Estimates from a network trained on simulations:

Formula  Symmetry  System  Functional  Remark  Result
IrTi on amorphous HfO2 with 7 O/nm² between them  -  -  ML-DFT (r2SCAN)  a learned potential made the glass  unrelaxed W_sep 3.8 J/m^2
Hf2ScTaC4(100) surface  Fd-3m  -  ML-DFT-PBEsol  -  workfunction 4.2 eV
Mg2Au3Al  Cmmm  -  ML-DFT (r2SCAN)  -  incompressibility 104 GPa
RaSrScGaSnO3  Pbcm  (100) surface  ML-DFT (r2SCAN)  -  specific surface energy 0.6 J/m^2